Machine-learning estimates, not calculations

surrogate hybrid DFT (HSE06) gives the Te_Si–Cu_i pair in diamond cubic Si a binding energy (positive if they attract) (Te_Si(0) + Cu_i(0) → Te_Si–Cu_i(0)) of 0.61 eV.

ML-predicted hybrid DFT (HSE06) predicts that W migration by the interstitial mechanism in SnO2 (P42/mnm) (rutile, charge +1) has a migration barrier of 1.18 eV.

estimated hybrid DFT (HSE06) predicts that the Be_Hf–F_O pair in HfO2 (Pca21, no. 29) has a binding energy (positive if they attract) (Be_Hf(-2) + F_O(+1) → Be_Hf–F_O(-1)) of 1.09 eV.

ML-predicted hybrid DFT (HSE06) gives diffusion of germanium-site cobalt via germanium vacancies in diamond-cubic Ge (Fd-3m, no. 227) (2- charge state) a migration barrier of 0.94 eV.

ML-hybrid DFT (HSE06) gives the Y_Zn–v_O pair in B4 ZnO a binding energy (positive if they attract) (Y_Zn(+1) + v_O(+2) → Y_Zn–v_O(+3)) of -1.09 eV.

ML-estimated hybrid DFT (HSE06) gives the P_Zr–Ta_Zr pair in ordered Hf0.5Zr0.5O2 (Pc, no. 7) (ordered alloy) a binding energy (positive if they attract) (P_Zr(-1) + Ta_Zr(-1) → P_Zr–Ta_Zr(-2)) of 0.58 eV.

ML-estimated hybrid DFT (HSE06) predicts that B on Ga's site next to F on As's site in zinc-blende GaAs (F-43m) has a binding energy (positive if they attract) (Fermi level at the conduction band's bottom) of 0.44 eV.

estimated hybrid DFT (HSE06) gives the v_O–Ni_i pair in monoclinic Ga2O3 a binding energy (positive if they attract) (v_O(0) + Ni_i(+1) → v_O–Ni_i(+1)) of 0.61 eV.

estimated hybrid DFT (HSE06) predicts that Li on Si's site next to Sr on Si's site in β-Si3N4 (P63/m) has a binding energy (positive if they attract) (Li_Si(-2) + Sr_Si(-2) → Li_Si–Sr_Si(-4)) of -0.8 eV.

surrogate hybrid DFT (HSE06) gives interstitial Cr next to interstitial K in ceria (CeO2) (Fm-3m) a binding energy (positive if they attract) (Cr_i(+4) + K_i(+1) → Cr_i–K_i(+5)) of -0.22 eV.

estimated hybrid DFT (HSE06) gives As on In's site next to Mo on In's site in bixbyite In2O3 (Ia-3) a binding energy (positive if they attract) (between neutral defects) of 0.43 eV.

estimated hybrid DFT (HSE06) predicts that the Fe_i–Li_i pair in C (Fd-3m, no. 227) has a binding energy (positive if they attract) (between neutral defects) of 2.54 eV.

surrogate hybrid DFT (HSE06) gives As on Ge's site next to Y on Ge's site in α-quartz GeO2 (P3121) a binding energy (positive if they attract) (Fermi level at the conduction band's bottom) of 0.19 eV.

ML-estimated hybrid DFT (HSE06) predicts that the Si_Ga–C_i pair in zinc-blende GaP (F-43m, no. 216) has a binding energy (positive if they attract) (Fermi level at the valence band's top) of -0.15 eV.

estimated hybrid DFT (HSE06) gives the C_Sc–Ca_Sc pair in bixbyite Sc2O3 (remark: shallow levels aren't counted) a transition level below conduction band (0/-2) of 1.21 eV.

ML-predicted hybrid DFT (HSE06) gives the C_Ti–H_i pair in anatase TiO2 (I41/amd, no. 141) (remark: shallow levels aren't counted) a transition level below conduction band (+2/+1) of 3.06 eV.

ML-hybrid DFT (HSE06) predicts that the Ge_Si–P_Si pair in α-quartz SiO2 (P3221, no. 154) (remark: shallow levels aren't counted) has a transition level above valence band (+1/-1) of 5.52 eV.

ML-estimated hybrid DFT (HSE06) gives the Au_C–H_i pair in 3C-SiC (F-43m, no. 216) (remark: shallow levels aren't counted) a transition level below conduction band (+1/0) of 1.49 eV.

ML-estimated hybrid DFT (HSE06) gives Cd on Zn's site next to O on Zn's site in InGaZnO4 (P2/m) (an ordered alloy) (remark: shallow levels aren't counted) a transition level above valence band (0/-2) of 2.83 eV.

ML-estimated DFT (r2SCAN) gives N migration by the interstitial mechanism in GaSb (F-43m) (zinc-blende, charge +1) a migration barrier of 0.73 eV.

ML-predicted hybrid DFT (HSE06) predicts that the Sn_B–H_i pair in h-BN has a binding energy (positive if they attract) (between neutral defects) of 4.19 eV.

estimated hybrid DFT (HSE06) predicts that the Li_Ga–Sn_Ga pair in wurtzite GaN (remark: shallow levels aren't counted) has a transition level above valence band (0/-1) of 0.79 eV.

ML-DFT (r2SCAN) predicts that migration of the palladium interstitial in hexagonal La2O3 (P-3m1, no. 164) (1+ charge state) has a migration barrier of 0.71 eV.

surrogate hybrid DFT (HSE06) predicts that the Hf_Cu–Be_i pair in cuprite (Cu2O) has a binding energy (positive if they attract) (Fermi level at the valence band's top) of -1.22 eV.

surrogate hybrid DFT (HSE06) gives the Zn_Al–Li_i pair in theta-Al2O3 a binding energy (positive if they attract) (Zn_Al(0) + Li_i(+1) → Zn_Al–Li_i(+1)) of 0.26 eV.

ML-predicted DFT (r2SCAN) gives migration of the antimony interstitial in rhombohedral LiTaO3 (R3c, no. 161) (1+ charge state) a migration barrier of 1.09 eV.

ML-hybrid DFT (HSE06) predicts that the Hf_Si–P_Si pair in ZrSiO4 (I41/amd, no. 141) has a binding energy (positive if they attract) (Hf_Si(0) + P_Si(-1) → Hf_Si–P_Si(-1)) of 0.49 eV.

ML-estimated hybrid DFT (HSE06) gives the Ga_Al–Cl_i pair in wurtzite AlN a binding energy (positive if they attract) (Ga_Al(0) + Cl_i(-1) → Ga_Al–Cl_i(-1)) of 0.23 eV.

ML-estimated hybrid DFT (HSE06) gives the v_Ga–Na_i pair in CuAu-type In0.5Ga0.5As (ordered alloy) a binding energy (positive if they attract) (v_Ga(-2) + Na_i(+1) → v_Ga–Na_i(-1)) of 0.95 eV.

ML-estimated DFT (r2SCAN) predicts that Bi migration by the interstitial mechanism in InP (F-43m) (zinc-blende, charge +3) has a migration barrier of 1.43 eV.

surrogate DFT (r2SCAN) gives migration of the cobalt interstitial in zinc-blende AlAs (F-43m, no. 216) (2+ charge state) a migration barrier of 0.66 eV.

estimated hybrid DFT (HSE06) gives the Ca_Zn–Li_i pair in cubic ZnTe a binding energy (positive if they attract) (Ca_Zn(0) + Li_i(+1) → Ca_Zn–Li_i(+1)) of 0.12 eV.